According to ML-r²SCAN+rVV10 with HSE06 band edges, N substituting for Te in Cu2ZnGeTe4 (I-4) (remark: further charges may be stable) has a trap level Et − Ev (-/0) of 0.03 eV.